Estimated by a model fitted to DFT

1. LaAsTe(001) covered by CoAl(110): ML-predicted r2SCAN+rVV10 (remark: this method failed a lab check: work of separation) interfacial work of separation 1.61 J m-2